## AlPaBr$_{6}$Cl$_{2}$ in C2, S-on-Br substitution (SBr)
an ML model of the study of a defect (r²SCAN+rVV10, against HSE06's band edges) results
remark: further charges may be stable
ΔH$_{f}$ of the defect at E$_{F}$ = E$_{VBM}$ + E$_{g}$/2 in its most favorable growth limit: 1.34 eV